Estimates from a network trained on simulations for known or invented materials (not calculations):

Formula  Space group  Theory  Sunlight absorbed by an opaque piece [%]
Dy3Mg3Ge2Zn  P-62m  ML-r2SCAN  46.7